Properties predicted by machine learning

Zr49Ca23P28 metallic glass / ML-r²SCAN (remark: a learned potential made the glass) / average distance between bonded atoms 3.172 Å
amorphous 71MgO-21.9Ta2O5-7.1Y2O3 (mol%) / ML-r²SCAN+rVV10 (remark: a learned potential made the glass) / average distance between bonded atoms 2.056 Å
amorphous Ge36Ta25In21Si18 oxide / ML-r²SCAN+rVV10 (remark: a learned potential made the glass) / average distance between bonded atoms 1.895 Å
amorphous 83SiO2-11.1P2O5-5.8B2O3 (mol%) / ML-r²SCAN+rVV10 (remark: a learned potential made the glass) / average distance between bonded atoms 1.583 Å